Machine-learning estimates, not calculations

crystal, system, functional, remark, (+2/0) charge transition level above the VBM [eV]
4H-SiC, (P_Si–Sb_C) defect complex, surrogate hybrid DFT (HSE06), shallow levels aren't counted, 2.64